{"formula": "ordered YSb0.75P0.25", "sg": "#65", "xc": "ML-r²SCAN+rVV10", "bare Drude plasma energy [eV]": 2.05}
{"formula": "palladium gold antimonide Pd5AuSb6", "sg": "#160", "xc": "ML-r²SCAN", "bare Drude plasma energy [eV]": 5.22}
{"formula": "Nb-V-Fe-W compound Nb4VFeW5", "sg": "#139", "xc": "ML-r²SCAN", "bare Drude plasma energy [eV]": 5.29}
{"formula": "Mn-Pt-Fe compound MnPtFe2", "sg": "#123", "xc": "ML-r²SCAN", "bare Drude plasma energy [eV]": 4.66}
{"formula": "SrBa3Ni8", "sg": "R3m", "xc": "ML-r²SCAN", "bare Drude plasma energy [eV]": 2.45}
{"formula": "Ti-Fe-Ru-Au compound Ti6Fe2RuAu3", "sg": "#139", "xc": "ML-r²SCAN", "bare Drude plasma energy [eV]": 3.59}
{"formula": "scandium copper silver germanide Sc2Cu3AgGe4", "sg": "#115", "xc": "ML-r²SCAN", "bare Drude plasma energy [eV]": 4.42}
{"formula": "RhCaBC", "sg": "#129", "xc": "ML-r²SCAN", "bare Drude plasma energy [eV]": 4.29}